Estimated by a model fitted to DFT

α-alumina, substitutional magnesium on the aluminum site next to the potassium interstitial by ML-predicted HSE06 (remark: shallow levels aren't counted) → E(0/2-) - E_VBM 8.05 eV
alpha-quartz germanium dioxide, substitutional titanium on the germanium site next to the nickel interstitial by estimated HSE06 (remark: shallow levels aren't counted) → E(1+/0) - E_VBM 2.86 eV
alpha-quartz SiO2 in P3221, Be on Si's site next to Ca on Si's site by ML-predicted HSE06 (remark: shallow levels aren't counted) → E(2+/1+) - E_VBM 0.06 eV
monoclinic gallium oxide, substitutional nitrogen on the oxygen site next to substitutional tungsten on the gallium site by ML-estimated HSE06 (remark: shallow levels aren't counted) → E(2+/1+) - E_VBM 2.62 eV
monoclinic hafnium oxide, substitutional calcium on the hafnium site next to substitutional molybdenum on the hafnium site by ML-estimated HSE06 (remark: shallow levels aren't counted) → E(2+/0) - E_VBM 0.73 eV
sinoite (disilicon dinitride oxide), substitutional arsenic on the silicon site next to substitutional tellurium on the nitrogen site by ML-HSE06 (remark: shallow levels aren't counted) → E(2+/0) - E_VBM 2.55 eV
4H-silicon carbide in P63mc, substitutional beryllium on the silicon site next to substitutional iodine on the carbon site by ML-predicted HSE06 (remark: shallow levels aren't counted) → E(0/1-) - E_VBM 2.68 eV
rutile tin dioxide, substitutional tellurium on the oxygen site next to the lithium interstitial by surrogate HSE06 (remark: shallow levels aren't counted) → E(3+/1+) - E_VBM 0.92 eV